Surrogate-model predictions

Q: What does surrogate r²SCAN+rVV10 give for the cubic LaP(100)/cubic BaO(100) interface?
A: The work of separation (WoS) is 0.63 J/m².

Task: estimate the surrogate r²SCAN+rVV10 result for I4/mmm Pt2Si(101) on I41/a SrMoO4(112) (remark: this method failed a lab check: work of separation).
Answer: work of separation (WoS) 0.67 J/m²